According to ML-r2SCAN+rVV10, monolayer antimonene contacted by Au(111) has an unrelaxed work of adhesion of 0.9 J/m².
At the ML-r2SCAN+rVV10 level, B$_4$Se$_6$(001) (P2$_1$/c, monoclinic) shows a surface energy σ of 0.1 J/m².